Provenance: each value below was estimated by a machine-learned model emulating the named method, and none was calculated or measured. Some random noise has been added.

For reference, the ML-estimated DFT (r2SCAN) dopant segregation energy for the ZrW2/Si(110) heterointerface hosting interstitial copper (remark: an idealized interface) is -2.2 eV.
The segregation energy per dopant atom obtained with ML-estimated DFT (r2SCAN) for a single molybdenum interstitial at the junction of Re2P and Si(001) (remark: an idealized interface) is -2.9 eV.
The value we adopt for the ML-estimated hybrid DFT (HSE06) E_bind for neutral defects (positive = bound) of the Va(Al)-Ptᵢ associate in wurtzite AlN is 9.4 eV.
According to ML-estimated DFT (r2SCAN), the interface segregation energy (lowest-energy interface site minus semiconductor bulk site) for the palladium interstitial at the Ca/Si(001) interface (remark: an idealized interface) equals -2.2 eV.
Here the association energy for neutral defects (isolated defects minus complex) for the complex formed by an As atom occupying a Ge lattice site and a Fe atom occupying a Si lattice site in zinc blende SiGe (an ordered alloy) is given by ML-estimated hybrid DFT (HSE06) as 1.51 eV.
Q: What is the ML-estimated hybrid DFT (HSE06) pair binding energy (neutral defects, energy cost of separating the pair) for substitutional P on the O site next to substitutional In on the Si site (P_O–In_Si) in zircon (O4SiZr)? A: 2.5 eV.
